Learned estimates of DFT results for materials that may not exist (not first-principles results):

ML-r2SCAN with HSE06 band edges run on PoMo3O8 [P1], Mo vacancy defect (VMo) (remark: further charges may be stable) finished: (0/−) defect level above the top of the valence band = 0.68 eV
ML-DFT (r2SCAN) run on K2InCl5·H2O [Pnma] finished: estimated band-gap energy = 4.31 eV
ML-r2SCAN with HSE06 band edges run on Zr2Pd on 6H-SiC(000-1) (remark: this method failed a lab check) finished: electron Schottky barrier = 0.96 eV
ML-DFT (r2SCAN) run on Mg2Si5C5O4 [P3m1] finished: K0 = 203 GPa
ML-DFT (r2SCAN) run on MnAuHg [Amm2], neutral Mn vacancy defect (VMn), Mn-rich finished: defect formation energy = 0.58 eV
ML-r2SCAN with HSE06's shift run on a-HfBLaYOx (Hf:B:La:Y = 68:12:11:9) (remark: a learned potential made the glass; this method failed a lab check) finished: estimated Tauc gap = 5.58 eV
ML-r2SCAN+rVV10 run on Fr2LiAcBr6 [Fm-3m] finished: conduction-band effective mass = 0.36 m_0
ML-hybrid DFT (HSE06) run on Ag2InAsS4 [P1] finished: estimated band-gap energy = 1.71 eV
ML-r2SCAN+rVV10 run on YTe3 (yttrium tritelluride) [P2_1/m], (001) facet finished: electron work function = 5.55 eV
ML-r2SCAN+rVV10 run on a-Ge–As–Se (24 at.% Ge, 40 at.% As and 36 at.% Se) (remark: a learned potential made the glass) finished: mass density = 4.59 g/cm^3
ML-r2SCAN+rVV10 with HSE06 band edges run on Pnma Ni3B(010) on P63/mmc AgCoO2(0001) (remark: this method failed a lab check) finished: electron Schottky barrier = 1.44 eV
ML-hybrid DFT (HSE06) run on BaSr2TiP2O12 [C2/m], (11-2) facet, from the bulk band edges finished: IP = 7.76 eV
an ML model of a learned potential run on a-Si-La-Ta-O-N (cation ratio Si:La:Ta = 65:21:14, N/(N+O) = 0.11) finished: mass density = 4.06 g/cm^3
ML-hybrid DFT (HSE06) run on K3Tl3PbCl8 [R-3m] finished: estimated band-gap energy = 4.41 eV
ML-r2SCAN+rVV10 with HSE06 band edges run on La3Au3As4 [I-43d], Sr at the Au position (SrAu), defect formation energy minimized over growth conditions (remark: further charges may be stable) finished: formation energy with the Fermi level at midgap = 3.91 eV
ML-r2SCAN+rVV10 run on Mg2Sc6BiO7 [Pm] finished: K0 = 100 GPa